Learned estimates of DFT results for possibly hypothetical materials (not first-principles results):

[ML-DFT (r2SCAN)] melt-quenched amorphous Ge₁₈Se₄₁S₄₁ (remark: a learned potential made the glass): ε(0) = 6.32
[ML-DFT (r2SCAN)] amorphous Co57B43 oxynitride with 64% N (remark: a learned potential made the glass): ε(0) = 11.8